According to an ML model of a dielectric-dependent hybrid with spin–orbit coupling, PbSnO3/KTaO3 on KNbO3(001) (remark: this method failed a lab check) has a ΔEc (KTaO3 relative to PbSnO3) of 0.0 eV.